crystal, symmetry, theory, Young's modulus E [GPa]
O2PbV, R-3m, ML-r2SCAN+U, 131